Surrogate-model predictions

Formula, Method, Remark, Result
CoSi2 (110) [Fm-3m]/CuRhO2 (10-14) [R-3m] junction, surrogate r2SCAN+rVV10, this method failed a lab check: work of separation, interface separation energy 3.19 J/m²
TiRu (100) [Pm-3m]/Hf5Te4 (110) [I4/m] junction, surrogate r2SCAN+rVV10, -, interface separation energy 2.74 J/m²
MoS2 (0001) [P63/mmc]/MgTiO3 (0001) [R-3] junction, surrogate r2SCAN+rVV10, -, interface separation energy 0.43 J/m²
Mg (0001) coating on B-ended HfB2 (0001), surrogate r2SCAN+rVV10, "this method has passed no lab check, and failed one on pairs that react", work of interfacial separation per unit area 3.73 J/m²
Sn (100) [I41/amd]/YGe (010) [Cmcm] junction, surrogate r2SCAN+rVV10, -, interface separation energy 1.57 J/m²
TiW (110) [Fd-3m] [bcc (110)]/Ho (0001) [P63/mmc] junction, surrogate r2SCAN+rVV10, -, interface separation energy 3.31 J/m²
Fm-3m Pd(110) on P63/mmc ScTe(10-11), surrogate r2SCAN+rVV10, -, interface separation energy 3.77 J/m²
ZrTe (10-10) [P-6m2]/PdGa (100) [P213] junction, surrogate r2SCAN+rVV10, -, interface separation energy 0.89 J/m²